Estimated by a model fitted to DFT

ML-HSE06 gives the Fᵢ–Liᵢ complex in monoclinic hafnium oxide [P2₁/c] a binding energy (neutral pair from neutral constituents, positive means attraction) of 4.83 eV.

estimated HSE06 gives the Si_La–Kᵢ complex in rhombohedral lanthanum aluminate [R3̄c] a binding energy ((Si_La–Kᵢ)⁺² formed from Si_La⁺¹ + Kᵢ⁺¹, positive means attraction) of 0.49 eV.

surrogate HSE06 gives interstitial Cu next to interstitial Na in diamond-cubic Ge [Fd-3m] a binding energy (Fermi level in the middle of the gap, positive means attraction) of -0.13 eV.

ML-predicted HSE06 predicts that the S_N–Hᵢ complex in beta-silicon nitride has a binding energy (Fermi level at the valence band maximum, positive means attraction) of -0.6 eV.

ML-estimated HSE06 predicts that the Sb_Ti–Y_Ti complex in rutile titanium dioxide (remark: shallow levels aren't counted) has a double donor level (+2/+1) above E_v of 0.33 eV.

surrogate HSE06 predicts that the Ge_Zn–P_O complex in zincite (zinc oxide) (remark: shallow levels aren't counted) has a double donor level (+2/+1) below E_c of 2.18 eV.

ML-estimated HSE06 predicts that the As_N–Hf_Al complex in wurtzite aluminum nitride (remark: shallow levels aren't counted) has an acceptor level (0/-1) above E_v of 5.12 eV.

ML-predicted HSE06 predicts that the Mg_Zr–Mn_Zr complex in monoclinic zirconia [P2₁/c] has a binding energy ((Mg_Zr–Mn_Zr)⁻⁴ formed from Mg_Zr⁻² + Mn_Zr⁻², positive means attraction) of -0.66 eV.

surrogate HSE06 gives the Pd_Si–Sr_Si complex in 4H-silicon carbide a binding energy ((Pd_Si–Sr_Si)⁻² formed from Pd_Si⁻¹ + Sr_Si⁻¹, positive means attraction) of 0.19 eV.

surrogate r2SCAN gives I migration by the vacancy mechanism in Mo [Im-3m] (bcc, on Mo's site, paired with a vacancy of Mo) a migration barrier of 1.72 eV.

ML-HSE06 predicts that the Se_As–V_As complex in zinc blende gallium arsenide (remark: shallow levels aren't counted) has a transition level (+2/0) above E_v of 0.48 eV.

estimated HSE06 gives the S_N–Cuᵢ complex in c-boron nitride a binding energy (neutral pair from neutral constituents, positive means attraction) of 2.29 eV.

ML-predicted HSE06 gives the C_Ga–Liᵢ complex in β-gallium oxide [C2/m] a binding energy ((C_Ga–Liᵢ)⁺³ formed from C_Ga⁺² + Liᵢ⁺¹, positive means attraction) of 0.03 eV.

ML-HSE06 gives the Cl_O–Nᵢ complex in zircon (ZrSiO₄) a binding energy ((Cl_O–Nᵢ)⁰ formed from Cl_O⁺¹ + Nᵢ⁻¹, positive means attraction) of 0.85 eV.

estimated HSE06 gives the F_O–P_O complex in IGZO [P2/m] (ordered alloy structure) a binding energy (Fermi level at the valence band maximum, positive means attraction) of -1.65 eV.

ML-estimated HSE06 predicts that Mg on Cu's site next to Sn on Cu's site in Cu2O [Pn-3m] has a binding energy ((Mg_Cu–Sn_Cu)⁺¹ formed from Mg_Cu⁺¹ + Sn_Cu⁰, positive means attraction) of 0.33 eV.

ML-estimated r2SCAN gives Ruᵢ migration in bulk 2H-tungsten diselenide [P6₃/mmc] (neutral) a migration barrier of 1.44 eV.

ML-estimated HSE06 predicts that the Ag_Hf–Sc_Zr complex in HZO [Pc] (ordered alloy structure) (remark: shallow levels aren't counted) has a double acceptor level (-1/-2) above E_v of 1.2 eV.

ML-estimated r2SCAN gives Beᵢ migration in rock salt magnesium oxide [Fm3̄m] (neutral) a migration barrier of 1.89 eV.

ML-HSE06 predicts that Mo on Hf's site next to Nb on Hf's site in HfSiO4 [I41/amd] has a binding energy ((Mo_Hf–Nb_Hf)⁰ formed from Mo_Hf⁰ + Nb_Hf⁰, positive means attraction) of 0.16 eV.

ML-predicted HSE06 predicts that the Mn_W–Cuᵢ complex in tungstenite (tungsten disulfide) [P6₃/mmc] has a binding energy (Fermi level at the conduction band minimum, positive means attraction) of 0.62 eV.

ML-estimated HSE06 predicts that the Fe_Ge–Sc_Ge complex in alpha-quartz germanium dioxide (remark: shallow levels aren't counted) has an acceptor level (0/-1) above E_v of 2.12 eV.

estimated HSE06 predicts that K on Al's site next to interstitial F in alpha-Al2O3 [R-3c] has a binding energy ((K_Al–Fᵢ)⁺³ formed from K_Al⁺² + Fᵢ⁺¹, positive means attraction) of 0.93 eV.

ML-estimated HSE06 gives the Zr_Si–Beᵢ complex in α-quartz silica a binding energy ((Zr_Si–Beᵢ)⁰ formed from Zr_Si⁰ + Beᵢ⁰, positive means attraction) of 0.65 eV.

estimated r2SCAN predicts that migration of the Ag_Ni–V_Ni pair in fluorite-type nickel disilicide [Fm3̄m] has a migration barrier of 3.39 eV.

estimated HSE06 gives Al on C's site next to interstitial Cr in C [Fd-3m] a binding energy ((Al_C–Crᵢ)⁺¹ formed from Al_C⁻¹ + Crᵢ⁺², positive means attraction) of 3.31 eV.

estimated HSE06 gives Li on In's site next to Se on P's site in zinc-blende InP [F-43m] a binding energy ((Li_In–Se_P)⁰ formed from Li_In⁻¹ + Se_P⁺¹, positive means attraction) of 0.74 eV.

ML-predicted HSE06 predicts that the Cl_O–Na_Sr complex in tetragonal strontium titanate has a binding energy ((Cl_O–Na_Sr)⁰ formed from Cl_O⁺¹ + Na_Sr⁻¹, positive means attraction) of 0.13 eV.

estimated HSE06 gives the Li_Ga–V_Ga complex in zinc blende gallium antimonide (remark: shallow levels aren't counted) a transition level (-3/-4) above E_v of 0.75 eV.

surrogate HSE06 predicts that the Mg_Si–Nᵢ complex in diamond cubic silicon [Fd3̄m] has a binding energy ((Mg_Si–Nᵢ)⁺¹ formed from Mg_Si⁰ + Nᵢ⁺¹, positive means attraction) of 1.88 eV.

ML-estimated HSE06 predicts that a pair made of silicon substituting for lanthanum and a vanadium interstitial in hexagonal lanthanum oxide [P3̄m1] has a binding energy (Fermi level in the middle of the gap, positive means attraction) of 0.89 eV.

ML-HSE06 predicts that the Cl_S–Feᵢ complex in 2H-molybdenum disulfide [P6₃/mmc] has a binding energy ((Cl_S–Feᵢ)⁺¹ formed from Cl_S⁰ + Feᵢ⁺¹, positive means attraction) of 0.29 eV.